None of the values below was calculated or measured; each is a machine-learned estimate of what the named method would yield. Some random noise has been added.

The surrogate r2SCAN data give the minimum segregation energy (interface minus semiconductor interior, at the most favourable site) for H at an interstitial site at the boundary between Ge(001) and a film of amorphous Ga2O3 (remark: an idealized interface; a learned potential made the glass) as about -2.70 eV.
Q: What is the surrogate HSE06 neutral-state binding energy for the nearest-neighbour configuration of Sr on the Hf sublattice and Sc occupying one Hf site in HfO2 (Pca21)? A: -0.2 eV.
Result for an extra Au atom between lattice sites attached to a vacancy whose nearest neighbours include two C in Ge, surrogate HSE06 level, incremental binding energy (separate cluster and interstitial minus the combined complex, all neutral): about 4.88 eV.
Note that the surrogate HSE06 pairwise binding energy for the first-neighbour pair formed by the Si-on-O substitution and Re at a site normally held by Al in α-Al2O3 (remark: all defects neutral) is 2.1 eV.
